Estimates from a network trained on simulations (not calculations).

At the ML-r²SCAN+rVV10 level, Co(0001) on Zr-ended CaZrO3(010) (orthorhombic perovskite structure) (remark: this method failed a lab check) shows a separation work of 1.54 J m⁻².

According to ML-r²SCAN+rVV10, the NiAl(110)/YPO4(100) (zircon structure) interface (remark: this method failed a lab check) has a separation work of 0.72 J m⁻².

At the ML-r²SCAN+rVV10 level, Pb(111) on LiCl(110) (rock salt structure) (remark: this method failed a lab check) shows a separation work of 0.27 J m⁻².

At the ML-r²SCAN+rVV10 level, the Sb(0001)/YVO4(110) (zircon structure) interface (remark: this method failed a lab check) shows a separation work of 0.26 J m⁻².

At the ML-r²SCAN+rVV10 level, the Rh(111)/B-terminated NbB2(0001) (aluminium diboride structure) interface (remark: this method failed a lab check) shows a separation work of 4.72 J m⁻².

At the ML-r²SCAN+rVV10 level, the TiN(001)/B-terminated ScB2(11−21) (aluminium diboride structure) interface (remark: this method failed a lab check) shows a separation work of 2.36 J m⁻².

At the ML-r²SCAN+rVV10 level, the Cu(111)/Mo2N(101) (anti-anatase structure) interface (remark: this method failed a lab check) shows a separation work of 2.90 J m⁻².

According to ML-r²SCAN+rVV10, the Cu(111)/CaZrO3(001) (orthorhombic perovskite structure) interface (remark: this method failed a lab check) has a separation work of 1.10 J m⁻².